Machine-learning estimates, not calculations

[ML-r2SCAN meta-GGA] YF3 (Pnma), Be migration by the interstitial mechanism, orthorhombic, charge +2: migration barrier = 1.04 eV
[ML-HSE06 hybrid DFT] zinc-blende BAs, diffusion of interstitial Pt, charge state 0: migration barrier = 1.21 eV
[surrogate HSE06 hybrid DFT] corundum Al2O3, diffusion of interstitial Sc, charge state +3: migration barrier = 3.57 eV
[surrogate r2SCAN meta-GGA] rutile TiO2, diffusion of interstitial Fe, charge state +3: migration barrier = 1.3 eV
[surrogate r2SCAN meta-GGA] 3C-SiC, diffusion of interstitial Au, charge state -1: migration barrier = 1.76 eV
[ML-predicted HSE06 hybrid DFT] zinc-blende AlAs, V_As-mediated N_As diffusion, charge state +1: migration barrier = 3.07 eV
[ML-r2SCAN meta-GGA] HfSiO4 (I41/amd), Bi migration by the interstitial mechanism, zircon-type, charge +1: migration barrier = 0.54 eV
[estimated r2SCAN meta-GGA] NiSi (Pnma), Sb migration by the vacancy mechanism, orthorhombic, on Ni's site, paired with a vacancy of Ni: migration barrier = 2.42 eV
[ML-estimated r2SCAN meta-GGA] garnet Y3Al5O12, diffusion of interstitial Bi, charge state +1: migration barrier = 0.93 eV
[ML-estimated r2SCAN meta-GGA] fcc Ag, V_Ag-mediated Hf_Ag diffusion: migration barrier = 0.78 eV
[ML-predicted HSE06 hybrid DFT] β-Si3N4, diffusion of interstitial Bi, charge state +1: migration barrier = 0.19 eV
[ML-predicted r2SCAN meta-GGA] diamond-cubic Ge, V_Ge-mediated Ta_Ge diffusion, charge state +1: migration barrier = 1.67 eV
[ML-estimated HSE06 hybrid DFT] zinc-blende InP, diffusion of interstitial W, charge state +2: migration barrier = 1.26 eV
[ML-r2SCAN meta-GGA] fluorite-type CaF2, V_F-mediated S_F diffusion, charge state 0: migration barrier = 1.81 eV
[ML-predicted r2SCAN meta-GGA] ZnSe (F-43m), Sc migration by the vacancy mechanism, zinc-blende, on Zn's site, paired with a vacancy of Zn, charge -1: migration barrier = 1.47 eV
[ML-estimated r2SCAN meta-GGA] zinc-blende GaP, diffusion of interstitial Si, charge state 0: migration barrier = 0.76 eV
[estimated HSE06 hybrid DFT] rock-salt MgO, V_Mg-mediated Sr_Mg diffusion, charge state -2: migration barrier = 2.49 eV
[ML-estimated r2SCAN meta-GGA] fluorite-type NiSi2, V_Si-mediated Mn_Si diffusion: migration barrier = 1.8 eV
[surrogate r2SCAN meta-GGA] GaSb (F-43m), Ca migration by the interstitial mechanism, zinc-blende, charge +2: migration barrier = 1.28 eV
[ML-r2SCAN meta-GGA] diamond-cubic C, V_C-mediated Fe_C diffusion, charge state +1: migration barrier = 7.91 eV
[surrogate r2SCAN meta-GGA] wurtzite AlN, diffusion of interstitial I, charge state +1: migration barrier = 1.4 eV
[ML-r2SCAN meta-GGA] rock-salt TaC, V_C-mediated Bi_C diffusion: migration barrier = 4.52 eV
[surrogate r2SCAN meta-GGA] HfO2 (P21/c), N migration by the interstitial mechanism, monoclinic, charge -3: migration barrier = 2.28 eV
[ML-estimated r2SCAN meta-GGA] diamond-cubic Si, V_Si-mediated Sc_Si diffusion, charge state +1: migration barrier = 2.1 eV